Calculated results with some random noise added

{"formula": "theta-Al2O3", "sg": "C2/m", "case": "Mg_{Al}-Mg_{Al} pair", "xc": "approximate HSE06", "transition level below conduction band (-1/-2) [eV]": 5.26}
{"formula": "HfO2", "sg": "Pca21", "case": "Y on Hf's site next to Zr on Hf's site", "xc": "approximate HSE06", "transition level below conduction band (0/-1) [eV]": 5.61}